{"compound": "HfSiS contact to 1L-WSi₂N₄", "method": "ML-r2SCAN+rVV10 with HSE06 band edges", "remark": "this method failed a lab check", "electron barrier [eV]": 1.84}